Machine-learning estimates, not calculations

β-Ga2O3, Re_Ga-Sc_Ga pair | surrogate HSE06 | pair binding energy for a Fermi level at the conduction band's bottom 0.11 eV
A-La2O3, complex of the Ni interstitial and the Sr_La substitutional defect at nearest-neighbour separation | ML-estimated HSE06 (remark: shallow levels aren't counted) | +2/+1 level, VBM-referenced 1.08 eV
ZnTe (space group F-43m), interstitial zirconium diffusion, zinc-blende, charge +1 | estimated r2SCAN | migration barrier 1.56 eV
bulk hexagonal BN, complex of N replacing a B atom and substitutional Zr on the B sublattice | surrogate HSE06 (remark: shallow levels aren't counted) | transition level above valence band (0/-1) 3.99 eV